Machine-learning estimates, not calculations

NdSb(100) on a Ni$_2$In$_3$(01-11) substrate by ML-predicted r²SCAN+rVV10 => separation work 1.22 J m⁻²
RuAl(100) on a NbSe$_2$(0001) substrate by ML-predicted r²SCAN+rVV10 => separation work 2.73 J m⁻²
CoAl(110) deposited on diamond-type C(111) by ML-predicted r²SCAN+rVV10 (remark: this method failed its lab check) => ideal work of separation (W$_{sep}$) 1.76 J m⁻²
Ta$_2$N(0001) on a Sr$_2$Si(100) substrate by ML-predicted r²SCAN+rVV10 (remark: this method failed a lab check: work of separation) => separation work 1.61 J m⁻²
Zr(10-11) on a PtCoO$_2$(11-20) substrate by ML-predicted r²SCAN+rVV10 => separation work 4.98 J m⁻²
Ti$_6$O(0001) on a NbGe$_2$(0001) substrate by ML-predicted r²SCAN+rVV10 => separation work 4.81 J m⁻²
HoMg(100) on an Ir$_3$Si(001) substrate by ML-predicted r²SCAN+rVV10 => separation work 4.71 J m⁻²
MnPd(110) on a HfIr$_3$(111) substrate by ML-predicted r²SCAN+rVV10 => separation work 4.13 J m⁻²
Bi$_3$Se$_4$(0001) on a CrBr$_3$(0001) substrate by ML-predicted r²SCAN+rVV10 (remark: this method failed a lab check: work of separation) => separation work 0.23 J m⁻²
TaRu(101) on a V$_5$Si$_3$(100) substrate by ML-predicted r²SCAN+rVV10 => separation work 4.68 J m⁻²
P42/mnm TaO2(100) on P21/c Ba2Bi2O5(10-1) by ML-predicted r²SCAN+rVV10 (remark: this method failed a lab check: work of separation) => separation work 0.47 J m⁻²
Bi$_2$Ru$_2$O$_7$(111) on a TbMg(100) substrate by ML-predicted r²SCAN+rVV10 => separation work 4.93 J m⁻²